melt-quenched amorphous Y25.6Ga14.4O60 was studied in ML-r2SCAN with HSE06's shift (remark: a learned potential made the glass; this method failed a lab check), where its predicted Tauc band gap equals 4.71 eV.
Within ML-r2SCAN with HSE06's shift, amorphous Co85Zr15 oxide (remark: a learned potential made the glass; this method failed a lab check) is found to have a predicted Tauc band gap of 3.82 eV.
Within ML-r2SCAN with HSE06's shift, amorphous Ge19Ag6Te55S20 (remark: a learned potential made the glass; this method failed a lab check) is found to have a predicted Tauc band gap of 0.58 eV.
amorphous As24Ge23Se46Mg7 was studied in ML-r2SCAN with HSE06's shift (remark: a learned potential made the glass; this method failed a lab check), where its predicted Tauc band gap equals 1.40 eV.
melt-quenched amorphous Hf21.7Ga13.9O64.3 was studied in ML-r2SCAN with HSE06's shift (remark: a learned potential made the glass; this method failed a lab check), where its predicted Tauc band gap equals 5.10 eV.
Within ML-r2SCAN with HSE06's shift, melt-quenched amorphous Nb15.7Zr15.1O69.3 (remark: a learned potential made the glass; this method failed a lab check) is found to have a predicted Tauc band gap of 4.30 eV.
Within ML-r2SCAN with HSE06's shift, melt-quenched amorphous La24.7Si12.7O62.5 (remark: a learned potential made the glass; this method failed a lab check) is found to have a predicted Tauc band gap of 5.74 eV.
melt-quenched amorphous GeTeSe (atomic ratio Ge:Te:Se = 37:59:4) was studied in ML-r2SCAN with HSE06's shift (remark: a learned potential made the glass; this method failed a lab check), where its predicted Tauc band gap equals 0.45 eV.
Within ML-r2SCAN with HSE06's shift, amorphous Ni89Mg11 oxide (remark: a learned potential made the glass; this method failed a lab check) is found to have a predicted Tauc band gap of 3.92 eV.
Within ML-r2SCAN with HSE06's shift, melt-quenched amorphous Si–Al–B–O–N (24 at.% Si, 9.7 at.% Al, 3.7 at.% B, 51.3 at.% O and 11.3 at.% N) (remark: a learned potential made the glass; this method failed a lab check) is found to have a predicted Tauc band gap of 5.92 eV.
amorphous Ga29Sb17P8Se46 was studied in ML-r2SCAN with HSE06's shift (remark: a learned potential made the glass; this method failed a lab check), where its predicted Tauc band gap equals 1.10 eV.
amorphous La94Nb6 oxide was studied in ML-r2SCAN with HSE06's shift (remark: a learned potential made the glass; this method failed a lab check), where its predicted Tauc band gap equals 4.68 eV.
amorphous Sb90Hf10 oxide was studied in ML-r2SCAN with HSE06's shift (remark: a learned potential made the glass; this method failed a lab check), where its predicted Tauc band gap equals 3.10 eV.
amorphous Si98Sr2 oxide was studied in ML-r2SCAN with HSE06's shift (remark: a learned potential made the glass; this method failed a lab check), where its predicted Tauc band gap equals 7.73 eV.
melt-quenched amorphous Hf14Ta9.8W5.9O70.3 was studied in ML-r2SCAN with HSE06's shift (remark: a learned potential made the glass; this method failed a lab check), where its predicted Tauc band gap equals 4.28 eV.
Within ML-r2SCAN with HSE06's shift, melt-quenched amorphous La35.7Pb5.3O58.9 (remark: a learned potential made the glass; this method failed a lab check) is found to have a predicted Tauc band gap of 3.43 eV.
amorphous Si14Hf5Te81 was studied in ML-r2SCAN with HSE06's shift (remark: a learned potential made the glass; this method failed a lab check), where its predicted Tauc band gap equals 0.80 eV.
melt-quenched amorphous Hf–Zr–La–O–N (28.4 at.% Hf, 9.2 at.% Zr, 2.4 at.% La, 22.8 at.% O and 37.2 at.% N) was studied in ML-r2SCAN with HSE06's shift (remark: a learned potential made the glass; this method failed a lab check), where its predicted Tauc band gap equals 2.95 eV.
Within ML-r2SCAN with HSE06's shift, melt-quenched amorphous Hf–La–Si–O–N (18.4 at.% Hf, 14.3 at.% La, 4 at.% Si, 56.9 at.% O and 6.3 at.% N) (remark: a learned potential made the glass; this method failed a lab check) is found to have a predicted Tauc band gap of 4.39 eV.
Within ML-r2SCAN with HSE06's shift, melt-quenched amorphous GeTeSe (atomic ratio Ge:Te:Se = 48:13:39) (remark: a learned potential made the glass; this method failed a lab check) is found to have a predicted Tauc band gap of 0.70 eV.
amorphous Al71In17Zr12 oxide was studied in ML-r2SCAN with HSE06's shift (remark: a learned potential made the glass; this method failed a lab check), where its predicted Tauc band gap equals 4.57 eV.
Within ML-r2SCAN with HSE06's shift, amorphous Zr32S53Te15 (remark: a learned potential made the glass; this method failed a lab check) is found to have a predicted Tauc band gap of 1.79 eV.
amorphous Te62Bi29Nb9 oxide was studied in ML-r2SCAN with HSE06's shift (remark: a learned potential made the glass; this method failed a lab check), where its predicted Tauc band gap equals 3.57 eV.
Within ML-r2SCAN with HSE06's shift, melt-quenched amorphous Al–Lu–O–N (36.8 at.% Al, 8.6 at.% Lu, 27.3 at.% O and 27.3 at.% N) (remark: a learned potential made the glass; this method failed a lab check) is found to have a predicted Tauc band gap of 4.12 eV.
melt-quenched amorphous Si–Mg–O–N (28.5 at.% Si, 12.2 at.% Mg, 39.8 at.% O and 19.6 at.% N) was studied in ML-r2SCAN with HSE06's shift (remark: a learned potential made the glass; this method failed a lab check), where its predicted Tauc band gap equals 5.34 eV.
amorphous Si75Sr22B3 oxynitride with 14% N was studied in ML-r2SCAN with HSE06's shift (remark: a learned potential made the glass; this method failed a lab check), where its predicted Tauc band gap equals 5.78 eV.
Within ML-r2SCAN with HSE06's shift, amorphous Si54Ca46 oxynitride with 42% N (remark: a learned potential made the glass; this method failed a lab check) is found to have a predicted Tauc band gap of 4.83 eV.
Within ML-r2SCAN with HSE06's shift, melt-quenched amorphous Ta16.2Te14.4O69.4 (remark: a learned potential made the glass; this method failed a lab check) is found to have a predicted Tauc band gap of 3.97 eV.
melt-quenched amorphous W18.21Bi9.83Hf0.87O71.1 was studied in ML-r2SCAN with HSE06's shift (remark: a learned potential made the glass; this method failed a lab check), where its predicted Tauc band gap equals 3.90 eV.
Within ML-r2SCAN with HSE06's shift, melt-quenched amorphous Hf–Al–O–N (25.9 at.% Hf, 10.6 at.% Al, 55.3 at.% O and 8.3 at.% N) (remark: a learned potential made the glass; this method failed a lab check) is found to have a predicted Tauc band gap of 4.39 eV.
Within ML-r2SCAN with HSE06's shift, amorphous Si64Ni36 oxynitride with 29% N (remark: a learned potential made the glass; this method failed a lab check) is found to have a predicted Tauc band gap of 4.22 eV.
amorphous Ge26Sb12Te62 was studied in ML-r2SCAN with HSE06's shift (remark: a learned potential made the glass; this method failed a lab check), where its predicted Tauc band gap equals 0.50 eV.